Machine-learning estimates for real and hypothetical materials (not first-principles results).

When the Ca–Au antisite pair in Ca-Au compound Ca2Au7 (R-3m, no. 166) (charge: 0) is calculated with ML-r²SCAN, the defect formation energy E_form of a closely spaced antisite pair is 1.57 eV.
When the Sc–Ga antisite pair in ScGaO2 (scandium gallium oxide) (Pna21, no. 33) (charge: 0) is calculated with ML-r²SCAN, the defect formation energy E_form of a closely spaced antisite pair is 1.93 eV.
We ran ML-r²SCAN on the Rh–Al antisite pair in Tb-Rh-Al compound Tb2RhAl3 (R-3m, no. 166) (charge: 0) and found that its defect formation energy E_form of a closely spaced antisite pair is 1.31 eV.
When the Sb–Al antisite pair in Al4BiSb3 (aluminum bismuth antimonide) (R3m, no. 160) (charge: 0) is calculated with ML-r²SCAN, the defect formation energy E_form of a closely spaced antisite pair is 2.66 eV.